Surrogate-model predictions

Q: What does ML-predicted r2SCAN+rVV10 give for B20 PdGa(100) deposited on cubic antiperovskite Ca₃PN(100) (remark: this method failed a lab check: work of separation)?
A: The ideal work of separation (W_sep) is 1.63 J/m2.

Task: estimate the ML-predicted r2SCAN+rVV10 result for the Mo₂N(101) (anti-anatase structure)/Hf(0001) interface (remark: this method has passed no lab check, and failed one on pairs that react).
Answer: separation work 4.8 J/m2